Calculated results with some random noise added

approximate HSE06 gives a pair made of Sc incorporated on the Hf sublattice and La incorporated on the Hf sublattice in ferroelectric orthorhombic hafnium oxide (remark: the host may rearrange around La_Hf–Sc_Hf(0)) a (0/2-) thermodynamic transition level above the valence band edge of 1.72 eV.
approximate HSE06 gives a pair made of Sn incorporated on the Si sublattice and F incorporated on the O sublattice in α-quartz silica (remark: the host may rearrange around F_O–Sn_Si(-1)) a (0/-) thermodynamic transition level above the valence band edge of 3.99 eV.
approximate HSE06 gives a pair made of antisite Si on the C sublattice and Al incorporated on the Si sublattice in 4H-silicon carbide an association energy for Al_Si^- + Si_C^+ → (Al_Si-Si_C)^0 (> 0 is attractive) of 0.41 eV.
approximate HSE06 predicts that a pair made of Mg incorporated on the Al sublattice and F incorporated on the O sublattice in rhombohedral lanthanum aluminate (R-3c) has an association energy for F_O^+ + Mg_Al^0 → (F_O-Mg_Al)^+ (> 0 is attractive) of 0.48 eV.
approximate HSE06 predicts that a pair made of Nb incorporated on the Zr sublattice and Cl incorporated on the O sublattice in monoclinic zirconia has a (4+/2+) thermodynamic transition level above the valence band edge of 0.14 eV.
approximate HSE06 gives Y incorporated on the Al sublattice in wurtzite aluminum nitride a (+/0) thermodynamic transition level above the valence band edge of 0.09 eV.
approximate HSE06 predicts that a pair made of a missing Zn atom and Sn incorporated on the Zn sublattice in wurtzite zinc oxide (P6_3mc) has an association energy for neutral defects (> 0 is attractive) of 4.9 eV.
approximate HSE06 predicts that a pair made of Si incorporated on the Ga sublattice and Ca incorporated on the Ga sublattice in wurtzite gallium nitride has an association energy for Ca_Ga^- + Si_Ga^+ → (Ca_Ga-Si_Ga)^0 (> 0 is attractive) of 0.48 eV.
approximate HSE06 predicts that a pair made of Ti incorporated on the Ga sublattice and C incorporated on the O sublattice in β-gallium oxide has an association energy for n-type limit, EF = Ec (> 0 is attractive) of 0.33 eV.
approximate r2SCAN gives diffusion of interstitial Cu in cubic ZnS (zinc sulfide) (F-43m) (zinc-blende, charge state +1) a three-dimensional migration energy of 0.05 eV.
approximate HSE06 predicts that a pair made of interstitial H and interstitial H in h-boron nitride (P6_3/mmc) has a (0/2-) thermodynamic transition level above the valence band edge of 4.61 eV.
approximate HSE06 predicts that a beryllium divacancy in wurtzite beryllium oxide (P6_3mc) (remark: v_Be–v_Be(+2) can rearrange into a lower defect; v_Be–v_Be can rearrange into a lower defect) has an association energy for V_Be^+ + V_Be^+ → (V_Be-V_Be)^2+ (> 0 is attractive) of -0.15 eV.
approximate HSE06 predicts that Sb on Si's site next to Te on Si's site in diamond cubic Si (Fd-3m) has a (+/0) thermodynamic transition level above the valence band edge of 0.71 eV.
approximate HSE06 gives a pair made of a missing O atom and C incorporated on the O sublattice in c-indium oxide (remark: C_O–v_O(+8) may not be converged; C_O–v_O(+6) may not be converged; the host may rearrange around C_O–v_O(+8)) a (8+/6+) thermodynamic transition level below the conduction band edge of 1.61 eV.
approximate r2SCAN predicts that diffusion of the Se_As-V_As complex in cubic GaAs (gallium arsenide) (F-43m) (zinc-blende, charge state -2) has a three-dimensional migration energy of 2.58 eV.
approximate HSE06 gives Ti on Al's site next to Zn on Al's site in alpha-Al2O3 (R-3c) an association energy for Ti_Al^+ + Zn_Al^- → (Ti_Al-Zn_Al)^0 (> 0 is attractive) of 0.72 eV.
approximate HSE06 predicts that a pair made of interstitial H and a missing Ge atom in quartz-type germanium dioxide (remark: v_Ge–H_i can rearrange into a lower defect; v_Ge can rearrange into a lower defect) has an association energy for neutral defects (> 0 is attractive) of 5.31 eV.
approximate HSE06 gives diffusion of interstitial Ta in tetragonal TiO2 (titanium dioxide) (P4_2/mnm) (rutile, charge state +5) (remark: r2SCAN's barrier changed by -0.34 eV from the smaller supercell to the larger, so it may not be converged in the cell's size; In r2SCAN another form that isn't compact lies up to 0.2 eV below the one that the barrier counts from) an E_mig within the (0 0 1) plane of 1.47 eV.